{"formula": "AgBi₃O₄Cl₂", "sg": "Amm2", "xc": "ML-r2SCAN meta-GGA", "electron effective mass m* [m0]": 0.49}